Formula & Symmetry & Case & Theory & Result \\
\hline
BaAlRhO$_6$ (barium aluminum rhodium oxide) & P312 & temperature: 300 K & ML-r²SCAN+U & thermal diffusivity due to phonons 1.85 mm²/s \\
PbMnO$_3$ (lead manganese oxide) & P6$_3$mc & (11-20)-oriented surface & ML-r²SCAN & estimated forbidden gap width at the crystal surface 1.29 eV \\